Neural-network predictions (not first-principles results):

We ran ML-r²SCAN+rVV10 on a-B-Mg-Ti-In-O (cation ratio B:Mg:Ti:In = 64:20:11:5) (remark: a learned potential made the glass) and found that its Young's modulus E is 66 GPa.

We ran ML-DFT-r2SCAN on Zr3ScRh12 intermetallic [P4/mmm] and found that its ω_p is 5.43 eV.

We ran ML-r²SCAN+rVV10 on R-3m Bi2Se3(0001) on I-42d CuInS2(101) (remark: this method failed a lab check) and found that its ideal work of separation is 0.26 J/m^2.

When the a-Be0.5Ga0.5O1.07N0.12/GaN interface is calculated with ML-r²SCAN with hybrid band edges (remark: a learned potential made the glass; this method failed a lab check), the conduction-band offset ΔE_c (Be0.5Ga0.5O1.07N0.12 relative to GaN) is 1.23 eV.

We ran ML-r²SCAN+rVV10 with HSE06 band edges on rhombohedral PdCoO2(0001)/orthorhombic ScAlO3(100) (remark: this method failed a lab check) and found that its Φ_Bn is 3.00 eV.

We ran ML-HSE06 with spin–orbit coupling on In0.25Ga0.75Sb/Al0.375Ga0.625As0.375Sb0.625 on AlSb(001) (remark: this method failed a lab check) and found that its valence band offset (In0.25Ga0.75Sb relative to Al0.375Ga0.625As0.375Sb0.625) is 0.23 eV.

When the junction between Si and In0.5625Al0.4375P (substrate: Si0.75Ge0.25(110)) is calculated with ML-HSE06 with spin–orbit coupling (remark: this method failed a lab check), the valence band offset (Si relative to In0.5625Al0.4375P) is 0.20 eV.

We ran ML-r²SCAN+U on BiCo2GaO5 (bismuth cobalt gallium oxide) [Pca2_1] and found that its m_e* is 0.57 m_0.